None of the values below was calculated or measured; each is a machine-learned estimate of what the named method would yield. Some random noise has been added.

Going by ML-predicted r2SCAN, the best-site segregation energy for interstitial Ti sitting between the Er5Si3 film and the Si(111) surface (remark: an idealized interface) should be about -1.4 eV.
According to ML-predicted r2SCAN, the segregation energy (minimum dopant energy over interface sites minus its energy within the semiconductor) for an interface between Pd5B2 (relaxed from COD 1525620) and Si(001) containing Al occupying one Si site (remark: an idealized interface) equals about -1.6 eV.
Checked the ML-predicted r2SCAN interfacial dopant segregation energy for a substitutional S atom at the plane of contact between TiAl and SiGe(110) (remark: an idealized interface) and got -2.11 eV.
Entry for N at a site normally held by Si placed at the Er-on-SiGe(001) interface (remark: an idealized interface): ML-predicted r2SCAN best-site segregation energy (interface minus semiconductor interior) = -4.3 eV.
Applied to As at a site normally held by Si at the interface that Si(001) forms with Re (remark: an idealized interface), ML-predicted r2SCAN gives the segregation energy (best interface site versus semiconductor bulk, negative values favour pile-up) as about -1.7 eV.
Based on ML-predicted r2SCAN, the segregation energy (best interface site versus semiconductor bulk, negative values favour pile-up) for the Nb interstitial where GdSi2 meets Si(110) (remark: an idealized interface) is estimated at -2.83 eV.
Checked the ML-predicted r2SCAN energy of segregation (dopant at the optimal interface site minus dopant in the semiconductor) for an interface between Mo3Ga (relaxed from COD 4003990) and Si(111) containing one Ru atom in an interstitial position (remark: an idealized interface) and got -2.4 eV.
Entry for Sb at a site normally held by Ge at the interface of Ge(001) with an overlayer of Er5Si3 (Mn5Si3 type) (remark: an idealized interface): ML-predicted r2SCAN segregation energy per atom (most stable interface position minus a position inside the semiconductor) = -1.0 eV.
For a single Ni interstitial at an interface site in the Hf5Si3/Ge(001) stack (remark: an idealized interface), we find the ML-predicted r2SCAN interfacial dopant segregation energy to be -1.80 eV.
ML-predicted r2SCAN puts the segregation energy per dopant atom for the Se_Si substitutional defect where Re meets SiGe(110) (remark: an idealized interface) at about -2.1 eV.
Estimated segregation energy (final minus initial energy as the dopant leaves the semiconductor interior for the best interface site) for substitutional S at the interface of NiGe on SiGe(110) (remark: an idealized interface) (ML-predicted r2SCAN): -2.31 eV.
Modelling Ti at an interstitial site at the Si(001) face beneath a layer of Cd (remark: an idealized interface) with ML-predicted r2SCAN, one finds that the minimum segregation energy (interface minus semiconductor interior, at the most favourable site) is about -0.87 eV.
The ML-predicted r2SCAN result for the segregation energy (dopant energy at the best interface site minus that inside the semiconductor) of the Au interstitial at the plane of contact between ZrGe (FeB type) and Si(111) (remark: an idealized interface) is about -2.1 eV.
At the ML-predicted r2SCAN level, the best-site segregation energy (interface minus semiconductor interior) for a substitutional Be atom at the interface between Er3Si5 and Si(110) (remark: an idealized interface) is -1.5 eV.
In ML-predicted r2SCAN, the segregation energy (best interface site versus semiconductor bulk, negative values favour pile-up) associated with a single Mg atom replacing Si at the SiGe(001) face beneath a layer of Tl (hcp) (remark: an idealized interface) is about -1.5 eV.
